Machine-learning estimates for known or invented materials (not calculations)

Calculations on the monoclinic Rb₃CaCl₅(403̄) surface (C2/m, #12) with ML-r2SCAN+rVV10 yield a surface energy γ of 0.27 J m⁻².